Estimates from a network trained on simulations for possibly hypothetical materials (not calculations)

InIr₂ (P6₃/mmc)
functional: ML-PBEsol + SOC
ρ(300 K): 49 μΩ·cm

BaZn2SnGe (I4mm)
functional: ML-DFT (r2SCAN)
ρ(300 K): 30.3 μΩ·cm